Estimates from a network trained on simulations for real and hypothetical materials (not simulated directly).

With ML-r2SCAN+rVV10, we obtain for As18H12F4MnN2O6 (P-1) a ΔEf of -0.7 eV per atom. With ML-DFT-r2SCAN, we obtain for Fe4Cu3 (P6/mmm) a predicted energy band gap of 0.0 eV. Calculations on orthorhombic ThMgN₂ (Pnma, No. 62) with ML-DFT-r2SCAN yield a hole effective mass of 1.0 mₑ. With ML-r2SCAN+U, we obtain for the (102) surface of Na3FeCoSF8 (P4mm) an ionization potential of 5.7 eV. Calculations on β-AlIn0.25Ga0.75O3/β-Ga2O3 on β-Al1.5In0.5O3(001) with an ML model of a dielectric-dependent hybrid + SOC (remark: this method failed a lab check) yield a conduction band discontinuity ΔEc (positive if higher in the second layer) of -0.5 eV. Calculations on tetragonal AgGaAl₂ (I4/mmm, No. 139) with ML-DFT-r2SCAN yield an unscreened plasma frequency of 9.2 eV. Calculations on triclinic C₁₃H₉ClN₄OS (P-1, No. 2) with ML-r2SCAN and r2SCAN+rVV10 yield an optical dielectric constant of 3.2. With ML-DFT-r2SCAN, we obtain for a neutral sodium vacancy (V_Na) in orthorhombic Na₂ZnBr₄ (Cmc2₁, No. 36) (Na-rich limit) an E_f of 4.5 eV. Calculations on a (331)-oriented surface of cubic CuCr₃S₄ (P-43m, No. 215) with ML-DFT-r2SCAN yield a workfunction of 5.1 eV. With ML-DFT-r2SCAN, we obtain for monoclinic Sn₃O(TaO₄)₃ (P2₁/m, No. 11) a ΔEf of -2.4 eV per atom. With ML-DFT-HSE06, we obtain for a (120)-oriented surface of orthorhombic ScAlSiO₅ (Pna2₁, No. 33) (from the bulk band edges) an ionization potential of 8.7 eV. Calculations on the wurtzite-type AlN(11−20)/Ba(110) interface with ML-r2SCAN+rVV10 with HSE06 band edges yield an n-type Schottky barrier of 2.3 eV. With ML-HSE06 + SOC, we obtain for the In₀.₈₁₂₅Al₀.₁₈₇₅Sb/In₀.₅₆₂₅Al₀.₄₃₇₅Sb heterojunction (substrate: GaSb(001)) (remark: this method failed a lab check) a conduction band discontinuity ΔEc (positive if higher in the second layer) of 0.3 eV. Calculations on Cu alloyed with Ti (T = 800 K) with ML-DFT-r2SCAN yield a Gibbs energy of GB segregation of -0.4 eV. With ML-DFT-r2SCAN, we obtain for AlNi3Pd9 (Imm2) an unscreened plasma frequency of 4.0 eV. With ML-DFT-r2SCAN, we obtain for triclinic CaSbO₃ (P-1, No. 2) an incompressibility of 95 GPa.